YCu2In (Fm-3m, no. 225)
functional: ML-r2SCAN meta-GGA
vibrational free energy (200 K): -9.5 meV/atom

Th4N3 (I4/mmm)
functional: ML-r2SCAN meta-GGA
vibrational free energy (200 K): 15.0 meV/atom

MgPdP (Pnma, no. 62)
functional: ML-r2SCAN meta-GGA
vibrational free energy (200 K): 15.0 meV/atom

Ba2TiTe4 (P2_1/m, no. 11)
functional: ML-r²SCAN+rVV10
vibrational free energy (200 K): -24.5 meV/atom

TaRuAs (Pnma, no. 62)
functional: ML-r2SCAN meta-GGA
vibrational free energy (200 K): 9.3 meV/atom

Tl2FeCl3F (Immm, no. 71)
functional: ML-r²SCAN+U
vibrational free energy (200 K): -15.3 meV/atom

NaScTe2 (R-3m)
functional: ML-r²SCAN+rVV10
vibrational free energy (200 K): -7.7 meV/atom

KV8O14 (Pmc2_1, no. 26)
functional: ML-r2SCAN meta-GGA
vibrational free energy (200 K): 61.0 meV/atom

LiTlO (C2/m)
functional: ML-r²SCAN+rVV10
vibrational free energy (200 K): 26.3 meV/atom

AgBCl4 (Pnma, no. 62)
functional: ML-r2SCAN meta-GGA
vibrational free energy (200 K): 13.1 meV/atom

SrMgInCu2F13 (C2/c, no. 15)
functional: ML-r2SCAN meta-GGA
vibrational free energy (200 K): 38.8 meV/atom

Tm3Si2P3S14 (Pmna)
functional: ML-r2SCAN meta-GGA
vibrational free energy (200 K): 30.8 meV/atom